Estimates from a network trained on simulations for materials that may not exist (not simulated directly)

Calculations on Si0.39Al0.37B0.24O0.78N0.61 glass with ML-DFT (r2SCAN) (remark: a learned potential made the glass) yield a static dielectric constant of 7.03.
With ML-DFT (r2SCAN), we obtain for amorphous Zr80Hf11Ti9 oxide (remark: a learned potential made the glass) a static dielectric constant of 23.8.